Estimates, from a fitted model

Columns: ML-estimated ΔH_f [eV/atom]; ML-estimated volume per atom [Å³]; ML-estimated highest phonon frequency [cm⁻¹]; ML-estimated Debye temperature [K]
CuTl | 0.09 19.33 176 158
AgIO2F2 | -0.85 15.74 712 162
KAgS | -0.79 24.4 227 224
Sc3Ce | -0.10 27.1 213 246
SnN4O12 | -0.44 13.94 1748 245
NaTe4 | -0.27 34.2 161 138
Rb4Mg3CuF12 (R-3m) | -3.27 14.17 550 386
SiAg6Sb2O10 | -1.15 13.71 892 266
AgBO2 (Imm2) | -1.69 11.83 1362 274
Ag3V5O14 | -1.92 12.33 946 344
Eu2SnO3 | -2.70 17.63 421 286
Pr2Hf2Hg3Se10 | -1.26 25.9 238 179
MgH8Br2O4 | -1.25 11.96 3266 299
Si2S3 (Pnma) | -0.74 22.8 638 265
PtSeO4 | -0.73 13.35 827 254
Sc4CO4 | -3.13 12.43 705 681